Machine-learning estimates for materials that may not exist (not calculations).

Sr<sub>2</sub>Si(001) (Pnma) with a K<sub>2</sub>S<sub>3</sub>(110) (Cmc2<sub>1</sub>) overlayer by ML-r²SCAN+rVV10 with HSE06 band edges → valence offset (film less substrate) -1.6 eV
F-43m InP(100) on P4/mmm K2PdCl4(100), fit 2 by ML-r²SCAN+rVV10 with HSE06 band edges → valence offset (film less substrate) 2.1 eV